ML estimates:

## Rb3Na(WO3)2 (space group P-3m1, no. 164)
ML-r2SCAN results
electron effective mass in the ab plane: 2.38 m_e